Compound, Method, Remark, Electron barrier from the first layer into the second [eV]
"SiGe (28.125% Ge)/SiGe (78.125% Ge) heterojunction, (001) orientation, at the in-plane lattice constant of Si0.65625Ge0.34375", ML-HSE06 + spin-orbit coupling, this method failed a lab check, 0.3
"InAlSb (37.5% In)/InGaSb (31.25% In) heterojunction, (001) orientation, at the in-plane lattice constant of GaSb", ML-HSE06 + spin-orbit coupling, this method failed a lab check, -0.6
"MgSeTe (62.5% Te)/In0.5Al0.25Ga0.25As0.875Sb0.125 heterojunction, (001) orientation, at the in-plane lattice constant of ZnTe", ML-HSE06 + spin-orbit coupling, this method failed a lab check, -1.2
In0.9375Al0.0625As0.875Sb0.125/In0.6875Ga0.3125As on Ge(110), ML-HSE06 + spin-orbit coupling, this method failed a lab check, 0.1
"ZnCdSe (56.25% Zn)/In0.6875Al0.25Ga0.0625As0.9375P0.0625 heterojunction, (001) orientation, at the in-plane lattice constant of In0.75Al0.25As", ML-HSE06 + spin-orbit coupling, this method failed a lab check, -0.1
In0.5625Al0.4375P/GaAs0.3125Sb0.6875 on GaAs0.5P0.5(001), ML-HSE06 + spin-orbit coupling, this method failed a lab check, 0.0
In0.0625Al0.5625Ga0.375As/Si0.9375Sn0.0625 on Si0.5Ge0.5(001), ML-HSE06 + spin-orbit coupling, this method failed a lab check, -0.5
"HgCdTe (43.75% Hg)/Hg0.375Cd0.625Se0.5625Te0.4375 heterojunction, (001) orientation, at the in-plane lattice constant of CdTe", ML-HSE06 + spin-orbit coupling, this method failed a lab check, -0.3
"Cd0.5Mg0.5S0.625Se0.375/In0.75Ga0.25As0.875P0.125 heterojunction, (110) orientation, at the in-plane lattice constant of InP", ML-HSE06 + spin-orbit coupling, this method failed a lab check, -0.5
Zn0.375Cd0.625S/In0.25Al0.75P on In0.25Ga0.75As(001), ML-HSE06 + spin-orbit coupling, this method failed a lab check, 0.3
InAs/Al0.0625Ga0.9375As0.5Sb0.5 on GaAs0.5Sb0.5(001), ML-HSE06 + spin-orbit coupling, this method failed a lab check, 0.7
"In0.375Al0.5625Ga0.0625As0.25Sb0.75/CdSe heterojunction, (110) orientation, at the in-plane lattice constant of GaSb", ML-HSE06 + spin-orbit coupling, this method failed a lab check, -0.9
"In0.5625Al0.25Ga0.1875As/InAlP (68.75% In) heterojunction, (110) orientation, at the in-plane lattice constant of InP", ML-HSE06 + spin-orbit coupling, this method failed a lab check, 0.3
In0.9375Al0.0625As0.125P0.875/Zn0.6875Cd0.3125Se0.5625Te0.4375 on AlAs0.9375Sb0.0625(001), ML-HSE06 + spin-orbit coupling, this method failed a lab check, 0.3
"Al0.5Ga0.5As0.25Sb0.75/AlGaSb (12.5% Al) heterojunction, (001) orientation, at the in-plane lattice constant of InAs0.5P0.5", ML-HSE06 + spin-orbit coupling, this method failed a lab check, -0.1
"In0.25Al0.5625Ga0.1875As/In0.25Al0.625Ga0.125P heterojunction, (001) orientation, at the in-plane lattice constant of In0.5Al0.5P", ML-HSE06 + spin-orbit coupling, this method failed a lab check, -0.3